Output of a DFT surrogate for materials that may not exist:

ML-PBEsol predicts that NiK3S2 (R-3c, #167) has an estimated bandgap of 0.15 eV.